Surrogate-model predictions

According to ML-r²SCAN+rVV10, a Pm-3m CoGa(111)/Pn-3m Cu2O(111) junction (remark: this method failed a lab check: work of separation) has an ideal work of separation of 2.5 J/m2.